Surrogate-model predictions for real and hypothetical materials.

ML-r2SCAN+U and HSE06 run on Hf2WO6 (space group I41/a, no. 88) finished: electronic permittivity = 5.3
ML-DFT-r2SCAN run on Ru (space group P63/mmc, no. 194), molybdenum dissolved at low concentration finished: heat of solution from its element = -0.2 eV
ML-DFT-r2SCAN run on MgHoRhIr (space group F-43m, no. 216) finished: plasma frequency = 6.2 eV
ML-DFT-r2SCAN run on BaSr2Ga2Au (space group Cmm2, no. 35) finished: predicted band gap = 0.0 eV
ML-r2SCAN+rVV10 run on Cu(001) on CaTiO3(001) (orthorhombic perovskite structure) (remark: this method failed a lab check) finished: work of separation = 1.0 J/m²
ML-r2SCAN+U run on RbCo(GeN)3 (space group Fm-3m, no. 225) (remark: without LO-TO splitting) finished: highest zone-center phonon = 758 cm⁻¹
ML-r2SCAN+rVV10 with HSE06 band edges run on P-3m1 SrMg2Sb2(0001)/P21/c TaON(100) interface finished: valence offset (film less substrate) = 2.7 eV
ML-DFT-r2SCAN run on NiCu3 (space group I4/mmm) finished: formation energy = 0.0 eV per atom
ML-DFT-r2SCAN run on Al2Ag2GeTeS8 (space group Cmc21, no. 36) finished: mean lattice thermal conductivity with one isotope of each element at 300 K by the Boltzmann equation in r2SCAN = 0.9 W/(m K)
ML-DFT-r2SCAN run on LiZr4In5Ag2Bi3 (space group P3m1, no. 156) finished: bulk modulus = 73 GPa
ML-DFT-HSE06 run on Cs2(SH)Cl (space group P4/nmm, no. 129) finished: predicted band gap = 4.6 eV
ML-DFT-r2SCAN run on BeRuNOF5 (space group P-1, no. 2) finished: electron effective mass = 25 electron masses